Please note that all values here are machine-learned estimates of the indicated method's results, not actual calculations or measurements. Some random noise has been added.

Next is Au (111) deposited over 5.2e14 atoms/cm² of C on TaSi2 (11-21) (remark: not checked against measurements), where surrogate DFT (r2SCAN) puts the work of separation (relaxed, with the impurity staying on whichever surface gives the lower energy) at 1.40 J m-2.
Based on surrogate DFT (r2SCAN), the relaxed separation work (lower of the values for leaving the impurity on the film or on the substrate) for Au (111) on CeO2 (110) with 7.2e14 atoms/cm² of H between them (remark: not checked against measurements) is estimated at about 0.58 J m-2.
The value we adopt for the surrogate r²SCAN+rVV10 relaxed interfacial work of separation of ZnO (10-10) coated with Pt (111), with Cr at 1/3 monolayer coverage at the boundary (remark: this method failed a lab check: a work of adhesion's change between two substrates) is 2.7 J m-2.
With the surrogate DFT (r2SCAN) functional, the relaxed interfacial work of separation for Au (001) in contact with polar orthorhombic hafnia-type ZrO2 (210) across an interface containing B at a dose of 1.2e15 cm^-2 (remark: not checked against measurements) works out to about 0.8 J m-2.
Within the surrogate r²SCAN+rVV10 approximation, the relaxed separation work (lower of the values for leaving the impurity on the film or on the substrate) for Cr (110) in contact with Ta-ended tungsten carbide-type TaN (0001) across an interface containing S at a coverage of 1/4 ML (remark: this method has passed no lab check, and failed one on pairs that react) takes the value 3.02 J m-2.
In this work, the work of adhesion (energy per area to part the interface into relaxed surfaces, leaving the impurity where the energy is lower) for Au (001)/Sc2O3 (110) with 12.5 atoms/nm² of Mg between film and substrate (remark: this method failed a lab check: a work of adhesion's change between two substrates) at the surrogate r²SCAN+rVV10 level is 1.94 J m-2.
For the interfacial work of separation (both surfaces relaxed, impurity retained by the one that binds it more strongly) for tetragonal zirconia-type ZrO2 (101) coated with In (101), with 7.9e14 atoms/cm² of H at the boundary (remark: not checked against measurements), the surrogate DFT (r2SCAN) value is about 0.1 J m-2.
Q: What is the surrogate r²SCAN+rVV10 interfacial work of separation (both surfaces relaxed, impurity retained by the one that binds it more strongly) for Ti2N (101) coated with La (111), with 0.33 ML of F at the boundary (remark: this method has passed no lab check, and failed one on pairs that react)? A: about 2.1 J m-2.
What does surrogate r²SCAN+rVV10 give for the work of separation after relaxation of the Pb (111)-on-MgO (110) interface carrying F at a coverage of 1.43 ML (remark: this method failed a lab check: a work of adhesion's change between two substrates)? 2.6 J m-2.
Result for Pd (001) on Sr-ended SrSnO3 (010) with 6.1 atoms of Cl per square nanometre trapped beneath the film (remark: this method failed a lab check: a work of adhesion's change between two substrates), surrogate r²SCAN+rVV10 level, relaxed work of separation (cost per unit area of detaching the film, with the impurity on the more favourable face): 0.7 J m-2.
Surrogate DFT (r2SCAN) | Re (0001) on MoC (10-10) with C impurities at 9.8e14 cm⁻² between them (remark: not checked against measurements) | relaxed work of separation (cost per unit area of detaching the film, with the impurity on the more favourable face) | about 3.7 J m-2
The relaxed interfacial work of separation for the W (110)/B-ended Mo2B (001) stack with 0.89 ML of Zr between the layers (remark: not checked against measurements), according to surrogate DFT (r2SCAN), is 4.08 J m-2.
For Tl (0001) deposited over Si at an areal density of 7.3 nm^-2 on CoSi (001) (remark: not checked against measurements), the work of separation (relaxed, with the impurity staying on whichever surface gives the lower energy) expected from surrogate DFT (r2SCAN) is 0.8 J m-2.
The value we adopt for the surrogate r²SCAN+rVV10 relaxed work of adhesion of MgF2 (110) coated with Al (111), with 6.3 atoms/nm² of B at the boundary (remark: this method failed a lab check: a work of adhesion's change between two substrates) is 0.5 J m-2.
In the case of an interface holding 2/3 ML of O between Cr (110) and tungsten carbide-type TaN (10-10) (remark: not checked against measurements), the relaxed separation work (lower of the values for leaving the impurity on the film or on the substrate) from surrogate DFT (r2SCAN) is about 0.3 J m-2.
Method: surrogate r²SCAN+rVV10; property: interfacial work of separation; structure: the Zn (0001)/Li2O (110) stack with 3.4e14 N atoms per square centimetre between the layers (remark: this method failed a lab check: a work of adhesion's change between two substrates); value: 1.1 J m-2.
Within surrogate DFT (r2SCAN), the film-substrate work of separation (including relaxation, with the impurity remaining on the surface where it is more stable) for the Y (0001)/polar orthorhombic hafnia-type HfO2 (210) interface after the addition of an amount of H equivalent to 1.10 ML (remark: not checked against measurements) comes to 2.2 J m-2.
